Estimates from a network trained on simulations for materials that may not exist:

ML-r²SCAN run on Zr2AlP4Pd2W2 [C2/m, monoclinic] finished: shear modulus μ = 77 GPa
ML-r²SCAN+rVV10 run on a-InSiSe (atomic ratio In:Si:Se = 21:34:45) (remark: a learned potential made the glass) finished: density ρ = 4.27 g/cm³
ML-r²SCANh run on Gd3Ti6Be4BiO23 [P-1] finished: static relative permittivity = 27.3
an ML model of a dielectric-dependent hybrid+SOC run on β-AlGaS3/β-Al0.75In0.5Ga0.75O3 on a (−201) β-Al0.75In0.25GaO3 substrate (remark: this method failed a lab check) finished: CBM of β-Al0.75In0.5Ga0.75O3 relative to β-AlGaS3 = -0.13 eV
ML-HSEsol run on Lu15GaTe8S16 [Cm] finished: estimated band gap = 1.69 eV
ML-r²SCAN+U run on KYP4O12 [P21, monoclinic] finished: E_form = -2.73 eV atom⁻¹
ML-r²SCAN and r²SCAN+rVV10 run on Ag2MgSnSe4 [Cmcm, orthorhombic] finished: static relative permittivity = 10.9
ML-HSE06 run on MgGe2B12 [Pnma, orthorhombic] finished: estimated band gap = 2.70 eV
ML-r²SCAN+rVV10 run on a-Hf–Al–La–O–N (25.9 at.% Hf, 7.7 at.% Al, 6.9 at.% La, 30.9 at.% O and 28.5 at.% N) (remark: a learned potential made the glass) finished: density ρ = 8.22 g/cm³
ML-r²SCAN+rVV10 run on Zn2CdO [R-3m], (10-14) surface finished: workfunction = 3.98 eV
ML-r²SCAN+rVV10 run on K3LiU2Te6 [C2/m, monoclinic] finished: estimated band gap = 0.44 eV
ML-r²SCAN run on LaAuGa [Imm2, orthorhombic] finished: estimated band gap = 0.00 eV
ML-r²SCAN run on MgRu2Sn2 [P63/mmc, hexagonal] finished: free-carrier plasma frequency = 4.10 eV
ML-r²SCAN+D3 run on amorphous Ge44Sb24Al7Se25 (remark: a learned potential made the glass) finished: energy of formation (E_form) = -0.12 eV atom⁻¹
ML-r²SCAN with HSE06 band edges run on dimolybdenum boride on top of c-BN (110) (remark: this method failed a lab check) finished: φBn = 2.95 eV
ML-r²SCAN+rVV10 with HSE06 band edges run on calcium dialuminate (110) grown on polar orthorhombic zirconia (110), fit 2 finished: VBM of CaAl4O7 relative to ZrO2 = -0.04 eV